Predictions of a model fitted to DFT for materials that may not exist (not first-principles results):

Calculations on amorphous Te79Ge21 with ML-r2SCAN+D3 (remark: a learned potential made the glass) yield a predicted gap without tail states of 0.9 eV. Calculations on the (011) surface of Sc3Cu6Si3Te2Se9S7 (P-1) with ML-RPBE yield an adsorption energy of C by RPBE of 3.8 eV. With ML-HSE06 + spin-orbit coupling, we obtain for InP/Hg0.0625Mg0.9375Se on InP(001) (remark: this method failed a lab check) a hole barrier from the first layer into the second of 1.1 eV. Calculations on amorphous Al89Zn6Y5 oxide with ML-r2SCAN+rVV10 (remark: a learned potential made the glass) yield a density of 3.4 g/cm³. Calculations on the Na8Cl7F (110) surface (#216) (from the bulk band edges) with ML-HSE06 hybrid DFT yield an ionization energy of 7.7 eV. With ML-r2SCAN+rVV10, we obtain for the (100) facet of CaO (calcium oxide) (#225) an ionization energy of 4.3 eV. With ML-HSE06 hybrid DFT, we obtain for the W_{Cu} defect in Cu3TaTe4 (copper tantalum telluride) (#215) (remark: further charges may be stable) a transition level above valence band (0/-1) of 1.3 eV. With ML-HSE06 + spin-orbit coupling, we obtain for Al0.6875Ga0.3125Sb/InP on GaSb(001) (remark: this method failed a lab check) a hole barrier from the first layer into the second of 0.6 eV. With an ML model of a dielectric-dependent hybrid + spin-orbit coupling, we obtain for YxBi1−xScO3 (x = 0.5)/BaTiO3, (001) orientation, at the in-plane lattice constant of KTaO3 (remark: this method failed a lab check) a hole barrier from the first layer into the second of 0.7 eV. Calculations on a bilayer of ThNI with ML-r2SCAN+rVV10 (remark: this method failed a lab check) yield a work of separation of 0.28 J/m². Calculations on the W_{Sb} defect in Zn2ScSbO6 (#14) with ML-HSE06 hybrid DFT (remark: further charges may be stable) yield a transition level above valence band (+1/0) of 3.6 eV. With ML-r2SCAN meta-GGA, we obtain for Ta2Ru5ZnB2 (tantalum ruthenium zinc boride) (#127) a bulk modulus of 284 GPa. With ML-r2SCAN meta-GGA, we obtain for intermetallic La13Zn2 (#2) an energy of formation of -0.1 eV/atom. Calculations on CsThS2F (P21/m) with ML-r2SCAN+rVV10 yield a bulk modulus of 28 GPa. With ML-r2SCAN with HSE06 band edges, we obtain for the interface between ZrW2 and InGaAs2 (001) (remark: this method failed a lab check) an electron barrier of -0.1 eV. Calculations on Y4ZnGe3 (yttrium zinc germanide) (#25) with ML-r2SCAN meta-GGA yield a bulk modulus of 81 GPa. Calculations on Co56Mo44 glass with ML-r2SCAN meta-GGA (remark: a learned potential made the glass) yield a formation energy of 0.3 eV/atom. Calculations on the (20-3) surface of Ba3CaTi4O12 (C2) with ML-r2SCAN+rVV10 yield an ionization energy of 5.8 eV. Calculations on amorphous Se73Sn14Sb13 with ML-r2SCAN+rVV10 (remark: a learned potential made the glass) yield a formation energy of -0.1 eV/atom. With ML-r2SCAN meta-GGA, we obtain for CsErS2 (cesium erbium sulfide) (#166) a shear modulus of 29 GPa. Calculations on intermetallic AuIn6Sn2 (#189) with ML-r2SCAN meta-GGA yield a predicted band gap of 0.0 eV. Calculations on LaMn4Zn8 (I4/mmm) with ML-DFT (PBEsol) yield a predicted band gap of 0.0 eV. With ML-r2SCAN meta-GGA, we obtain for the (001) facet of Ba4Ti3O10 (barium titanium oxide) (#139) an ionization energy of 3.2 eV. With ML-r2SCAN meta-GGA, we obtain for the Mn2SiO5 (010) surface (#58) an adsorption energy of Cl by r2SCAN of 0.3 eV.